Rough figures, taken from calculations and perturbed at random

wurtzite AlN, C-on-N substitution directly beside Li at a site normally held by Al by approximate HSE06 (remark: C_N–Li_Al(+2) has rearranged away from the named sites; C_N–Li_Al can rearrange into a lower defect) => pair binding energy (C_N(+1) + Li_Al(+1) → C_N–Li_Al(+2)) 4.38 eV
diamond cubic Si, As_Si substitutional defect next to Ga at a site normally held by Si by approximate HSE06 => binding energy (positive if they attract) (Fermi level at the valence band's top) 0.55 eV
beta-Ga2O3 (space group C2/m), first-neighbour pair formed by the Be_Ga substitutional defect and one Al atom in place of a host Ga atom by approximate HSE06 => binding energy of the -1 complex -0.2 eV
MgO (space group Fm-3m), N_O substitution paired with the Mg vacancy by approximate HSE06 (remark: N_O–v_Mg(+5) may not be converged; N_O–v_Mg can rearrange into a lower defect; N_O(+4) may not be converged) => pair binding energy (N_O(+4) + v_Mg(+1) → N_O–v_Mg(+5)) 5.57 eV
alpha-Al2O3 (space group R-3c), 1NN complex of a single Ge atom replacing Al with La at a site normally held by Al by approximate HSE06 => binding energy of the complex formed via Ge_Al(+1) + La_Al(0) → Ge_Al–La_Al(+1) 0.76 eV
cubic In2O3, 1NN complex of the H_i defect with H at an interstitial site by approximate HSE06 => binding energy (positive if they attract) (between neutral defects) 0.32 eV
rhombohedral LaAlO3 (space group R-3c), Ca occupying one La site and the N-on-O substitution side by side by approximate HSE06 => pair binding energy for a Fermi level at the conduction band's bottom -0.28 eV
BN (space group F-43m), Be at a B site next to O in place of one N atom by approximate HSE06 => binding energy (positive if they attract) (Fermi level at mid-gap) 1.56 eV